Output of a DFT surrogate for materials that may not exist (not simulated directly)

Cd₂SrCs₂H₈ (space group #166) / ML-DFT-r2SCAN / energy separation between the two highest valence bands 0.181 eV
Zn₂SrF₆ (space group #162) / ML-DFT-r2SCAN / modulus of elasticity 73 GPa
Ir₂Y₂Se (space group #139) / ML-DFT-r2SCAN / maximum plasma frequency 3.90 eV
IrMo₃V₂ (space group #141) / ML-DFT-r2SCAN / optical reflectivity R at 633 nm 64.9 %
Ga₄CdAs₄Se (space group #160), N_As defect, in the growth that favours it most / ML-r2SCAN with HSE06 band edges (remark: further charges may be stable) / E_form at the VBM (q = -1) 3.15 eV
Fr2TlGaF6 (space group Fm-3m) / ML-DFT-r2SCAN / energy of formation including the spin-orbit interaction -2.81 eV/atom
calcium metagermanate (CaGeO₃) (space group #2), Li_Ca defect / ML-DFT-HSE06 (remark: further charges may be stable) / (0/1-) CTL below the CBM 3.85 eV
CuCeCs₃Te₅ (space group #9) / ML-r2SCAN+rVV10 / mass per unit volume 5.04 g/cm3